crystal; space group; case; theory; remark; result
Sc2Nb9Tc intermetallic; Pmma; -; ML-r²SCAN; -; shear modulus 36.5 GPa
MgZr2S5; Cmcm; interstitial Al; ML-r2SCAN with HSE06 band edges; further charges may be stable; transition level above valence band (+1/0) 2.10 eV
indium aluminum antimonide In2AlSb3; I-4m2; Al_In center, under the most favorable growth conditions for the defect; ML-r2SCAN+rVV10 with HSE06 band edges; further charges may be stable; formation energy with Fermi level in mid gap 0.00 eV
CuNi21SeS49; Pca2_1; -; ML-r2SCAN+rVV10; -; formation energy -0.39 eV/atom
sodium niobium oxide; Pmn2_1; -; ML-r²SCAN; -; mean electron effective mass 0.68 m_e
PbS(100) (Fm-3m) grown on BaAl2Te4(100) (P4/nbm); -; -; ML-r2SCAN+rVV10 with HSE06 band edges; -; valence offset (film less substrate) 1.31 eV
In0.375Al0.625As0.5625P0.4375/In0.0625Al0.5Ga0.4375As0.6875Sb0.3125 heterojunction, pseudomorphic on In0.375Al0.625As(001); -; -; ML-HSE06 + spin-orbit coupling; this method failed a lab check; hole barrier from the first layer into the second -0.56 eV
Y0.5Bi0.5ScO3/CaZr0.75Ti0.25O3 heterojunction, pseudomorphic on AgNbO3(001); -; -; an ML model of a dielectric-dependent hybrid + spin-orbit coupling; this method failed a lab check; electron barrier from the first layer into the second -0.51 eV
manganese boride Mn3B2; P4/mbm; (310) slab; ML-GGA-PBEsol; -; work function 4.81 eV
NbH2/diamond(111) Schottky junction; -; -; ML-r²SCAN; -; interface energy 2.74 J/m²
Bi3Pt in contact with a-Al2O3; -; -; ML-r²SCAN; a learned potential made the glass; unrelaxed work of separation 0.17 J/m²
barium calcium iodide BaCaI4; P2/c; -; ML-r2SCAN+rVV10; without LO-TO splitting; highest zone-center phonon frequency 177 cm-1